Approximate values from a learned model

## Ti2SnO (P63/mmc)
ML-r²SCAN results
enthalpy of formation: -1.42 eV/atom

## CsCuHfS3 (C2/c, monoclinic)
ML-r²SCAN+D4 results
enthalpy of formation: -1.48 eV/atom